Sr3Nb5O15 (P4/mbm)
functional: ML-HSE06
predicted band gap: 0.0 eV

a-Si–Ti–Ca–B–O (21.9 at.% Si, 5.7 at.% Ti, 4.6 at.% Ca, 3.2 at.% B and 64.6 at.% O)
functional: ML-r2SCAN with HSE06's shift
remark: a learned potential made the glass; this method failed a lab check
predicted Tauc gap: 4.7 eV

junction between In0.25Al0.625Ga0.125As0.25P0.75 and AlAs on InP(001)
functional: ML-HSE06+SOC
remark: this method failed a lab check
electron barrier from the first layer into the second: 0.1 eV

Rb2Y2PtO6 (No. 5)
functional: ML-HSE06
predicted band gap: 4.0 eV

BaLaSe3 (C2/m)
functional: ML-r2SCAN+rVV10
mean electron mass: 0.7 m_e

Ca3Gd4O9 (No. 146), neutral vacancy on the Ca sublattice (V_Ca), Ca-rich
functional: ML-r2SCAN
defect formation energy: 8.4 eV

a-ZrTaSiH (atomic ratio Zr:Ta:Si:H = 72:6:10:12, density 1.848 g/cm³)
functional: ML-r2SCAN+rVV10
remark: a learned potential made the glass
Young's modulus: 83 GPa

Sc4In5Co4Cu15 (No. 123)
functional: ML-r2SCAN
plasma frequency: 3.1 eV

Ca3Y2Ge5(001) slab (No. 63)
functional: ML-r2SCAN
surface energy: 0.8 J/m2

KSi2P3 (No. 15)
functional: ML-r2SCAN
static permittivity: 12

ZnAs2 (No. 96), Si on the As site (Si_As), in the growth that favours it most
functional: ML-r2SCAN with HSE06 band edges
remark: further charges may be stable
formation energy with Fermi level in mid gap: 1.1 eV

HfSe2 monolayer contacted by RhTe2
functional: ML-r2SCAN+rVV10
unrelaxed work of separation: 0.3 J/m²

BiGaTe (No. 8), vacancy on the Bi sublattice (V_Bi)
functional: ML-r2SCAN+rVV10 with HSE06 band edges
remark: further charges may be stable
transition level above valence band (+1/0): 0.2 eV

ReSe3F (No. 9)
functional: ML-r2SCAN+rVV10
hole mass: 1.7 m_e

LaCo5/GaN(000-1) contact
functional: ML-r2SCAN
interface energy: 1.0 J/m²

Ba2Ti2Ge6Sb3As13(4-2-21) slab (No. 147)
functional: ML-r2SCAN+rVV10
surface energy: 0.7 J/m2

KBa4LaGd4O12 (No. 65)
functional: ML-HSE06
energy of formation: -3.0 eV/atom

VO(TaO4) (No. 135)
functional: ML-r2SCAN
hole mass: 2.4 m_e

RbNa8Ag4 (I4/mmm)
functional: ML-r2SCAN
energy of formation: 0.0 eV/atom

a-Hf–Lu–Si–O (23.9 at.% Hf, 8 at.% Lu, 2.8 at.% Si and 65.3 at.% O)
functional: ML-r2SCAN+rVV10
remark: a learned potential made the glass
Young's modulus: 135 GPa

ordered Mg0.5Zn0.5O (No. 8), At on the O site (At_O), in the growth that favours it most
functional: ML-r2SCAN with HSE06 band edges
remark: further charges may be stable
formation energy with Fermi level in mid gap: 1.8 eV

ZnS0.3125Se0.1875Te0.5/GaAs on AlAs0.1875P0.8125(001)
functional: ML-HSE06+SOC
remark: this method failed a lab check
electron barrier from the first layer into the second: -0.2 eV

junction between GaAs and Hg0.125Cd0.875S0.4375Se0.5625 on InP(110)
functional: ML-HSE06+SOC
remark: this method failed a lab check
hole barrier from the first layer into the second: 0.9 eV

Rb8Sn3GeAs8 (Pbam)
functional: ML-r2SCAN
electronic permittivity by r2SCAN: 6.4

Zr5Si3/ZnO(000-1) contact
functional: ML-r2SCAN with HSE06 band edges
remark: this method failed a lab check
electron barrier: 0.1 eV

DySbO4(310) slab (No. 141)
functional: ML-r2SCAN
surface energy: 1.0 J/m2

MgAg/InAlAs2(110) contact
functional: ML-r2SCAN with HSE06 band edges
remark: this method failed a lab check
electron barrier: 0.5 eV

Sn(PO4)(OH) (No. 2)
functional: ML-r2SCAN
shear modulus: 44 GPa

Nb2PdS6 (2L)
functional: ML-r2SCAN+rVV10
remark: this method failed a lab check
work of separation: 0.35 J/m²

CdS (No. 223), O on the S site (O_S)
functional: ML-HSE06
remark: further charges may be stable
transition level above valence band (0/-1): 2.7 eV

a-Al–Hf–Ta–O (15.8 at.% Al, 14.8 at.% Hf, 4.6 at.% Ta and 64.8 at.% O)
functional: ML-r2SCAN+rVV10
remark: a learned potential made the glass
Young's modulus: 146 GPa

Ca2GeO4 (Pnma)
functional: ML-HSE06
static permittivity: 8